Crystal  Space group  System  Theory  Migration barrier [eV]
LaCoZn  Cmcm  interstitial cobalt (Co(i)) diffusion, path: the easiest  ML-r2SCAN on a learned potential's paths  0.64
Lu3AlSn3Bi3Sb4  Pc  interstitial lutetium (Lu(i)) diffusion, ion charge: 3, path: the easiest  ML-r2SCAN+rVV10 on a learned potential's paths  1.01
LiVSi2O6  C2/c  Li migration by the interstitial mechanism, charge: 1, path: the easiest  ML-r2SCAN+U on a learned potential's paths  0.58
ordered HfGe0.25Si1.75  P-1  migration of the silicon vacancy, path: the easiest  ML-r2SCAN on a learned potential's paths  0.55
BaSrLaAlSe5  Fmmm  interstitial selenium (Se(i)) diffusion, path: the easiest  ML-r2SCAN+rVV10 on a learned potential's paths  0.26
In31AlO48  R3  In migration by the vacancy mechanism, charge: -1, path: the easiest  ML-HSE06 on a learned potential's paths  1.98
La4Y2Te3Se6  C2  interstitial yttrium (Y(i)) diffusion, ion charge: 3, path: the easiest  ML-HSE06 on a learned potential's paths  1.78
Ru7GeO16  Immm  migration of the oxygen vacancy, path: the easiest  ML-r2SCAN on a learned potential's paths  1.57
C12H10CdN2O8  P2/c  migration of the hydrogen vacancy, ion charge: 1, path: the easiest  ML-r2SCAN on a learned potential's paths  0.79
Ti2InN  P6_3/mmc  migration of the nitrogen vacancy, path: the easiest  ML-r2SCAN on a learned potential's paths  3.31
Sr5Sb3F  I4/mcm  migration of the fluorine vacancy, ion charge: -1, path: the easiest  ML-HSE06 on a learned potential's paths  2.14
ZrNb3N4  Pm-3m  N migration by the vacancy mechanism, path: the easiest  ML-r2SCAN on a learned potential's paths  2.03